Task: estimate the ML-HSE result for Mn16TcSi15O48 (space group P1, No. 1).
Answer: predicted band gap 2.89 eV